Surrogate-model predictions

## MAX-phase V2GaC(0001) on orthorhombic BaTiO3(100)
ML-r2SCAN+rVV10 results
remark: this method failed a lab check: work of separation
ideal work of separation (W_sep): 3.1 J m-2

## Im-3m Nb(110) on Imma Ca3GeO(011)
ML-r2SCAN+rVV10 results
remark: this method failed a lab check: work of separation
ideal work of separation (W_sep): 2.3 J m-2

## orthorhombic ScSi(001) on cubic FeCo(110)
ML-r2SCAN+rVV10 results
ideal work of separation (W_sep): 3.1 J m-2

## cubic SrMg(111) on cubic LaNi2(100)
ML-r2SCAN+rVV10 results
ideal work of separation (W_sep): 1.9 J m-2

## Cmcm BaZnOS(010) on R-3m RbLuS2(10-14)
ML-r2SCAN+rVV10 results
ideal work of separation (W_sep): 0.5 J m-2

## cubic HfO2(111) on rhombohedral GeSb2Te4(0001)
ML-r2SCAN+rVV10 results
ideal work of separation (W_sep): 0.3 J m-2

## Fm-3m La(100) on Pm-3m TbZn(100)
ML-r2SCAN+rVV10 results
ideal work of separation (W_sep): 2.2 J m-2

## L12 ThRh3(100) on trirutile MgSb2O6(100)
ML-r2SCAN+rVV10 results
remark: this method failed a lab check: work of separation
ideal work of separation (W_sep): 2.9 J m-2

## tetragonal V3B2(100) on cubic ZrN(100)
ML-r2SCAN+rVV10 results
ideal work of separation (W_sep): 3.3 J m-2

## Im-3m Fe(110) on R-3m KErTe2(10-14)
ML-r2SCAN+rVV10 results
remark: this method failed a lab check: work of separation
ideal work of separation (W_sep): 1.5 J m-2

## orthorhombic Si2CN4(100) on orthorhombic BaZnF4(010)
ML-r2SCAN+rVV10 results
ideal work of separation (W_sep): 0.9 J m-2

## tetragonal MoSi2(001) on rhombohedral NaInSe2(11-20)
ML-r2SCAN+rVV10 results
remark: this method failed a lab check: work of separation
ideal work of separation (W_sep): 1.1 J m-2

## cubic Si(100) on cubic Hg3S2Cl2(100)
ML-r2SCAN+rVV10 results
ideal work of separation (W_sep): 1.5 J m-2

## hexagonal PtSn(10-10) on perovskite SrBiO3(011)
ML-r2SCAN+rVV10 results
remark: this method failed a lab check: work of separation
ideal work of separation (W_sep): 1.4 J m-2

## cubic CoSi2(110) on fcc Pd(111)
ML-r2SCAN+rVV10 results
ideal work of separation (W_sep): 4.4 J m-2

## tetragonal AlInP2(100) [zincblende (110)] on rhombohedral KErS2(10-14)
ML-r2SCAN+rVV10 results
ideal work of separation (W_sep): 0.7 J m-2